ML estimates for real and hypothetical materials (not first-principles results).

Formula	Space group	Case	Functional	Remark	Result
SiLaAlScON glass (15.5 at.% Si, 13.8 at.% La, 8.6 at.% Al, 5.2 at.% Sc, 25.6 at.% O and 31.3 at.% N)	-	-	ML-r2SCAN with HSE06's shift	a learned potential made the glass; this method failed a lab check	refractive index n at λ = 633 nm 2.124
orthorhombic Cr2SbN	No. 59	-	ML-r2SCAN meta-GGA	-	maximum local spin magnetic moment μ_spin within a sphere 2.64 μ_B
hatchite (TlAgPbAs2S5)	-	-	ML-r2SCAN meta-GGA	-	vibrational energy at 0 K 29.1 meV atom⁻¹
CaTa2Ni4	C2/m	-	ML-r2SCAN meta-GGA	-	C_abs/V of a small sphere in water (400–700 nm) 12.4 μm²/μm³
monoclinic Pb2Ca(HIrS4)2(H2IrS4)2	No. 14	-	ML-r2SCAN with spin–orbit coupling	-	spin-splitting coefficient αCB 0.0000 eV Å
Pb2Y4Cu4Se9	C2/m	-	ML-r2SCAN meta-GGA	-	C11 105 GPa
trigonal KCdSbBr6	No. 149	-	ML-r2SCAN+rVV10	-	predicted lowest direct bandgap 3.26 eV
monoclinic MgTaZnF8	No. 3	-	ML-r2SCAN+U	-	volumetric mass density 5.07 g cm⁻³
orthorhombic Sr3InGaGe2	No. 44	-	ML-r2SCAN meta-GGA	-	DOS at EF 0.265 per eV per atom
monoclinic niobium oxytrichloride	No. 12	at 300 kelvin	ML-r2SCAN+rVV10	-	lattice thermal conductivity κL 3.00 W/(m·K)
tetragonal Sr2Pt4ZnIn3	No. 115	-	ML-r2SCAN meta-GGA	-	reflectance (λ = 550 nm) 60.8 %
monoclinic Li8CdTl3	No. 8	-	ML-r2SCAN meta-GGA	-	root-mean-square Fermi velocity 7.57 ×10⁵ m/s
NpH3CHgO5	I222	-	ML-r2SCAN+rVV10	-	Poisson's ratio ν 0.322
K3CrO3(VO4)	C2/m	-	ML-r2SCAN meta-GGA	-	Young modulus 39.3 GPa
monoclinic Y2Mn4Al3N3	No. 15	-	ML-r2SCAN meta-GGA	-	maximum local spin magnetic moment μ_spin within a sphere 2.98 μ_B
tetragonal PbBiTaO6	No. 102	-	ML-r2SCAN meta-GGA	-	effective d33 along the optimum direction 8.1 pC/N
Zr2Sc3Nb4Ni12Pd4Rh8	R3m	-	ML-r2SCAN meta-GGA	-	C13 136 GPa
orthorhombic W2MnSi6	No. 21	-	ML-r2SCAN meta-GGA	-	maximum local spin magnetic moment μ_spin within a sphere 1.70 μ_B
monoclinic Si2SeS3	No. 12	at 300 kelvin	ML-r2SCAN+rVV10	-	thermal diffusivity α (lattice only) 4.8 mm²/s
triclinic Zn3GeO5	No. 1	-	ML-HSE06 hybrid DFT	-	predicted lowest direct bandgap 3.22 eV
cubic PbSe(110) grown on monoclinic Gd3BiO3(001)	-	-	ML-r2SCAN+rVV10	-	interfacial dipole 1.16 eV
hexagonal MgZr2In6	No. 191	-	ML-r2SCAN meta-GGA	-	VLT (10 nm film) 17.2 %
NaH2AsO4	Pna21	-	ML-r2SCAN meta-GGA	-	widest gap in the phonon density of states 1265 cm^-1
orthorhombic Y2ScAl2	No. 71	-	ML-r2SCAN meta-GGA	-	unscreened free-carrier plasma energy ħω_p 2.59 eV
Au(111) on Hf-ended SrHfO3(010) (orthorhombic perovskite structure)	-	-	ML-r2SCAN+rVV10	this method failed a lab check	contact angle 101 degrees
tetragonal HgP2	No. 96	arsenic-on-phosphorus substitution (AsP), at the chemical potential limit most favorable to the defect	ML-r2SCAN with HSE06 band edges	further charges may be stable	defect formation energy ΔHD,q (q = +2, EF = EV) 0.59 eV
hexagonal CrAl2	No. 180	-	ML-r2SCAN meta-GGA	-	widest gap in the phonon density of states 1 cm^-1
triclinic Ca6Mg15Ag10Pt2Au3	No. 2	-	ML-r2SCAN meta-GGA	-	reflectance (λ = 550 nm) 78.2 %
monoclinic LiCuPO3	No. 14	-	ML-r2SCAN with spin–orbit coupling	-	conduction band spin-splitting energy 0.0 meV
tetragonal LaTiTaZn2	No. 119	-	ML-r2SCAN meta-GGA	-	ε2 at 0.75 eV excluding the intraband (Drude) term 48.4
CoAg9Cu2	P4/mmm	-	ML-r2SCAN meta-GGA	-	ε2 at 0.5 eV excluding the intraband (Drude) term 105
Ca3Fe2B12Pd	P31	-	ML-r2SCAN meta-GGA	-	bulk modulus −V(∂P/∂V) 170 GPa